# Learned estimates of DFT results for known or invented materials (not simulated directly)

When Ca$_4$SnTi$_3$Hf$_4$O$_{20}$ [P-1] is calculated with ML-PBE0 (remark: without LO-TO splitting), the highest optical phonon frequency at Γ is 804 cm⁻¹. We ran ML-DFT (r2SCAN) on K$_3$Ca$_8$TaZn$_2$O$_{14}$ [P2] (remark: without LO-TO splitting) and found that its highest optical phonon frequency at Γ is 635 cm⁻¹. When Be$_4$Nb$_4$N$_7$ [P6$_3$/m] is calculated with ML-DFT (r2SCAN) (remark: without LO-TO splitting), the highest optical phonon frequency at Γ is 842 cm⁻¹. We ran ML-DFT (r2SCAN) on BeGeN2 [I-42d] (remark: without LO-TO splitting) and found that its highest optical phonon frequency at Γ is 835 cm⁻¹. When CsAlF$_4$ [P4/mbm] is calculated with ML-DFT (r2SCAN) (remark: without LO-TO splitting), the highest optical phonon frequency at Γ is 670 cm⁻¹. When Ba$_2$TbReO$_6$ [Fm-3m] is calculated with ML-DFT (r2SCAN) (remark: without LO-TO splitting), the highest optical phonon frequency at Γ is 795 cm⁻¹. We ran ML-hybrid DFT (HSE06) on BaZnBe$_2$(BO$_3$)$_2$F$_2$ [P-3] (remark: without LO-TO splitting) and found that its highest optical phonon frequency at Γ is 1262 cm⁻¹. When Cd$_3$UO$_6$ [R-3] is calculated with ML-DFT (r2SCAN) (remark: without LO-TO splitting), the highest optical phonon frequency at Γ is 720 cm⁻¹. We ran ML-r2SCAN+rVV10 on AuIrTe2 [R-3m] (remark: without LO-TO splitting) and found that its highest optical phonon frequency at Γ is 229 cm⁻¹. We ran ML-DFT (r2SCAN) on SiAs$_2$O$_5$ [Cmc2$_1$] (remark: without LO-TO splitting) and found that its highest optical phonon frequency at Γ is 1095 cm⁻¹. When Ni$_2$Al$_6$O$_{11}$ [P-3] is calculated with ML-DFT (r2SCAN) (remark: without LO-TO splitting), the highest optical phonon frequency at Γ is 806 cm⁻¹. We ran ML-r2SCAN+U on BaN$_2$CrO$_5$ [I4/mcm] (remark: without LO-TO splitting) and found that its highest optical phonon frequency at Γ is 1400 cm⁻¹. We ran ML-r2SCAN+rVV10 on Cs2K6BaMgTe6 [P21/m] (remark: without LO-TO splitting) and found that its highest optical phonon frequency at Γ is 227 cm⁻¹. When CsTi2O2(PO4)(P2O7) [P2/c] is calculated with ML-r2SCAN+U (remark: without LO-TO splitting), the highest optical phonon frequency at Γ is 1290 cm⁻¹. When Nb$_2$CSe$_2$ [P3m1] is calculated with ML-DFT (r2SCAN) (remark: without LO-TO splitting), the highest optical phonon frequency at Γ is 587 cm⁻¹. We ran ML-DFT (r2SCAN) on Ba$_{14}$Nb$_8$SeS$_3$O$_{42}$ [Amm2] (remark: without LO-TO splitting) and found that its highest optical phonon frequency at Γ is 1032 cm⁻¹.